# Learned estimates of DFT results for real and hypothetical materials

We ran ML-r2SCAN on the copper palladium zinc oxide CuPd30ZnO32 (P4/mmm) and found that its predicted energy gap is 0.0 eV. When the lanthanum americium nitride LaAm4N5 (I4/m) is calculated with ML-r2SCAN, the predicted energy gap is 0.0 eV.